Properties predicted by machine learning for materials that may not exist

With ML-r2SCAN+rVV10, we obtain for Pa3ScNaCl19 (C2/c) a conduction-band effective mass of 44 m_e.
Calculations on a NiSi/InAlP2(001) Schottky contact with ML-r²SCAN yield an interface energy per unit area of 1.23 J/m^2.
Calculations on Y2Ni16Ga (R3m) with ML-r²SCAN yield a rigidity modulus of 81 GPa.
With ML-r2SCAN+rVV10, we obtain for a CoAl(110) coating on Y2Si2O7(111) (remark: this method failed a lab check) a W_sep of 1.00 J/m^2.
With ML-r²SCAN, we obtain for the (10-11) Ga3Hf4 surface (P6/mmm) a workfunction of 3.92 eV.
Calculations on Bi2SrTiO6 (Pc) with ML-r²SCAN yield a rigidity modulus of 35.3 GPa.
With ML-r2SCAN with hybrid band edges, we obtain for Si covered by amorphous La0.7Hf0.3O1.41N0.16 (remark: a learned potential made the glass; this method failed a lab check) an electron tunneling barrier of 1.60 eV.
Calculations on Ni2CaS4 (P42_12) with ML-r2SCAN+U yield an E_f of -0.86 eV atom⁻¹.
Calculations on crystalline TcOs on amorphous ZrO2 with 4.5 O/nm² between them with ML-r²SCAN (remark: a learned potential made the glass) yield a work per unit area to separate the interface without relaxation of 2.24 J/m^2.
With ML-r²SCAN, we obtain for Ti2ZrSr3O9 (P-3m1) an effective mass (holes) of 1.99 m_e.
Calculations on Ba4LaSn3O12 (Im-3m) with ML-r²SCAN yield a ħω_p of 1.15 eV.
With ML-r²SCAN, we obtain for Ti2VGe (Ama2) an E_f of -0.43 eV atom⁻¹.
With ML-r2SCAN+rVV10 with HSE06 band edges, we obtain for monolayer SnS on Zn(0001) (remark: this method failed a lab check) a Schottky barrier to the conduction band of 0.89 eV.
With ML-HSE, we obtain for Nb2VRh9 (P4/mmm) a predicted band gap of 0.00 eV.
With ML-HSE06 with spin-orbit coupling where it matters, averaged at 300 K, over all directions, we obtain for Sn8ZnSr7O24 (P-4m2) (carriers: holes) an average hole effective mass (HSE06) of 2.22 m_e.
With ML-r2SCAN+rVV10, we obtain for amorphous Sb29Ge40Se31 (remark: a learned potential made the glass) a density ρ of 5.31 g/cm³.
Calculations on Cu3Mn19Se2O28 (C2/m) with ML-HSE yield an electronic dielectric constant of 5.01.
Calculations on CoCr3Ta2 (R-3m) with ML-r²SCAN yield a ħω_p of 3.53 eV.
Calculations on the (170) ThCdK2S4 surface (P2/m) with an ML model of the study of adsorption in HSE06 (starting from r2SCAN+rVV10's structures) yield a DFT-HSE06 adsorption energy of atomic hydrogen of 0.98 eV.
With ML-r2SCAN+rVV10, we obtain for amorphous 72.6ZnO–27.4B2O3 (mol%) (remark: a learned potential made the glass) a formation energy per atom (E_form) of -2.05 eV atom⁻¹.
With ML-r2SCAN+rVV10 with HSE06 band edges, we obtain for single-layer SnO supported on Os(10-10) (remark: this method failed a lab check) a Schottky barrier to the conduction band of 1.95 eV.
Calculations on K2VCl4F2 (C2/m) with ML-r2SCAN+U+rVV10 yield a conduction-band effective mass of 18.6 m_e.
With ML-r2SCAN+rVV10, we obtain for the (012) AuCsTe surface (Pmma) (from the bulk band edges) an ionisation energy of 4.22 eV.
With ML-r2SCAN+rVV10 with HSE06 band edges, we obtain for an In(101) coating on MgF2(100) a Schottky barrier to the conduction band of 1.94 eV.
Calculations on the (001) Mn8Br3ClF12 surface (Pba2) with ML-r2SCAN+rVV10 yield an ionisation energy of 6.21 eV.
Calculations on amorphous Si40Mg29La20Y11 oxide with ML-r²SCAN (remark: a learned potential made the glass) yield a predicted bandgap with tail states of 4.42 eV.
Calculations on Sb2F7 (P2_1/m) with ML-HSE yield an electronic dielectric constant of 2.59.
With ML-r²SCAN, we obtain for Ga2Li6Ge2P2O15 (P2/c) (remark: without LO-TO splitting) a maximum zone-center phonon frequency (no LO-TO splitting) of 1086 cm^-1.
Calculations on a Li_{i} center in AuLiS2 (P2_1/c) with ML-HSE (remark: further charges may be stable) yield a transition level ε(1+/0) measured from the VBM of 1.75 eV.
Calculations on AgPb2O2F (R-3m) with ML-HSE yield a predicted band gap of 2.65 eV.
Calculations on interstitial Be in CuInSnSe4 (I-4) with an ML model of the study of a defect (r2SCAN, against HSE06's band edges) (remark: further charges may be stable) yield a formation energy of the defect with the Fermi level at mid-gap, under growth conditions that favour it of 1.49 eV.
Calculations on the (110) Fe2MoTi surface (Fm-3m) with ML-r²SCAN yield a workfunction of 4.43 eV.